Estimated by a model fitted to DFT

Task: estimate the surrogate HSE06 result for Be on In's site next to Si on O's site in bixbyite In2O3 (Ia-3) (remark: shallow levels aren't counted).
Answer: charge-state transition level (3+/+) referenced to the VBM 2.33 eV

Task: estimate the ML-predicted HSE06 result for Nb on Si's site next to interstitial vanadium (V, which isn't a vacancy) in ZrSiO4 (I41/amd) (remark: shallow levels aren't counted).
Answer: charge-state transition level (0/-) referenced to the VBM 5.43 eV

Q: What does surrogate HSE06 give for the gallium-cadmium pair (GaLa–CdLa) in hexagonal lanthanum oxide (P$\bar{3}$m1, No. 164) (remark: shallow levels aren't counted)?
A: The charge-state transition level (+/0) referenced to the VBM is 0.77 eV.

Task: estimate the surrogate HSE06 result for the scandium-rhenium pair (ScHf–ReHf) in o-hafnium oxide (Pca2$_{1}$, No. 29) (remark: shallow levels aren't counted).
Answer: charge-state transition level (2-/3-) referenced to the VBM 5.1 eV

Task: estimate the estimated HSE06 result for the scandium-barium pair (ScSi–BaSi) in 4H-silicon carbide (remark: shallow levels aren't counted).
Answer: charge-state transition level (-/2-) referenced to the VBM 1.78 eV

Q: What does estimated HSE06 give for the cadmium-boron pair (CdLa–BAl) in rhombohedral lanthanum aluminate (remark: shallow levels aren't counted)?
A: The charge-state transition level (3+/2+) referenced to the VBM is 0.09 eV.

Task: estimate the ML-HSE06 result for the lithium-boron pair (LiIn–BIn) in cubic indium phosphide (F$\bar{4}$3m, No. 216) (remark: shallow levels aren't counted).
Answer: charge-state transition level (0/-) referenced to the VBM 0.21 eV

Task: estimate the ML-estimated HSE06 result for the yttrium-rhenium pair (YZr–ReZr) in monoclinic zirconia (P2$_{1}$/c, No. 14) (remark: shallow levels aren't counted).
Answer: charge-state transition level (0/-) referenced to the VBM 3.9 eV

Q: What does ML-estimated HSE06 give for the lanthanum-hafnium pair (LaMg–HfMg) in rock salt magnesium oxide (remark: shallow levels aren't counted)?
A: The charge-state transition level (+/0) referenced to the VBM is 6.26 eV.

Task: estimate the ML-HSE06 result for the iron-beryllium pair (Fe$_\text{i}$–Be$_\text{Zn}$) in InGaZnO$_{4}$ (IGZO) (P2/m, No. 10) (an ordered alloy) (remark: shallow levels aren't counted).
Answer: charge-state transition level (4+/3+) referenced to the VBM 0.01 eV

Q: What does surrogate HSE06 give for the lithium-phosphorus pair (Li$_\text{i}$–P$_\text{C}$) in cubic diamond (carbon) (remark: shallow levels aren't counted)?
A: The charge-state transition level (2+/0) referenced to the VBM is 2.85 eV.

Q: What does estimated HSE06 give for Ca on Si's site next to Hf on Si's site in α-quartz SiO2 (P3221) (remark: shallow levels aren't counted)?
A: The charge-state transition level (2+/+) referenced to the VBM is 0.13 eV.